# A fitted model's guesses

| compound | space group | case | functional | remark | result |
|---|---|---|---|---|---|
| Ti₀.₇₅B₀.₂₁Si₀.₀₄O₁.₉ glass | - | - | ML-r²SCAN+rVV10 | a learned potential made the glass | density 3.5 g/cm³ |
| hexagonal YCu₅(101̄0) on a cubic SrCl₂(111) substrate | - | - | ML-r²SCAN+rVV10 with HSE06 band edges | this method failed a lab check | electron barrier 1.8 eV |
| C₆H₄ClNO | P2₁/c, no. 14 | - | ML-r²SCAN+rVV10 | - | formation energy -0.2 eV/atom |
| Ni₇Rh₂Cu | P1̄, no. 2 | - | ML-DFT-r2SCAN | - | estimated band gap 0.0 eV |
| Li2NiPdO4 | P2/m | - | ML-DFT-HSE06 | - | estimated band gap 2.0 eV |
| Ba6Ca2As2Te5 | Imm2 | - | ML-DFT-HSE06 | - | electronic permittivity 6.0 |
| Tl₂MoWO₉ | P1, no. 1 | - | ML-DFT-r2SCAN | - | shear modulus 29 GPa |
| Y₉Zr₂Si₁₅P₅Ir₃ | P222, no. 16 | (012) slab | ML-DFT-r2SCAN | - | surface energy 1.4 J/m2 |
| Al₀.₄₃₇₅In₀.₅₆₂₅P/GaP₀.₆₂₅As₀.₃₇₅ on GaAs(001) | - | - | ML-HSE06 with spin–orbit coupling | this method failed a lab check | electron barrier from the first layer into the second 0.0 eV |
| Ni₃Al | Pm3̄m, no. 221 | (110) slab | ML-r²SCAN+rVV10 | - | surface energy 2.7 J/m2 |
| NaZn2InTe4 | I-42m | - | ML-r²SCAN+rVV10 | - | estimated band gap 1.4 eV |
| CsRu₁₄Bi₄ | P4/mmm, no. 123 | - | ML-DFT-r2SCAN | - | formation energy 0.1 eV/atom |